crystal  theory  remark  static dielectric constant
Ge-Sb-S glass (20 at.% Sb and 18 at.% S, balance Ge)  ML-r2SCAN meta-GGA  a learned potential made the glass  26.7
amorphous La77Bi23 oxide  ML-r2SCAN meta-GGA  a learned potential made the glass  24.8
N-Al glass (49 at.% Al, balance N, density 2.467 g/cm³)  ML-r2SCAN meta-GGA  a learned potential made the glass  8.7
Te-Se-Si glass (29 at.% Se and 28 at.% Si, balance Te)  ML-r2SCAN meta-GGA  a learned potential made the glass  9.1
silicon boron aluminum titanium oxide glass (Si0.59B0.24Al0.09Ti0.08O1.835)  ML-r2SCAN meta-GGA  a learned potential made the glass  4.34
amorphous silicon zirconium tantalum oxide (Zr/(Si+Zr+Ta) = 0.37, Ta/(Si+Zr+Ta) = 0.13)  ML-r2SCAN meta-GGA  a learned potential made the glass  9.8
bismuth zirconium sodium oxide glass (Bi0.52Zr0.27Na0.21O1.425)  ML-r2SCAN meta-GGA  a learned potential made the glass  21.4
Sn-Se-As glass (31 at.% Se and 4 at.% As, balance Sn)  ML-r2SCAN meta-GGA  a learned potential made the glass  33.9
Si-doped SnO2 glass (10 cation % Si)  ML-r2SCAN meta-GGA  a learned potential made the glass  13.8
amorphous La65Nb35 oxide  ML-r2SCAN meta-GGA  a learned potential made the glass  23.8
bismuth lead barium oxide glass (Bi0.41Pb0.35Ba0.24O1.205)  ML-r2SCAN meta-GGA  a learned potential made the glass  16.6
amorphous Ti87La13 oxide  ML-r2SCAN meta-GGA  a learned potential made the glass  31.4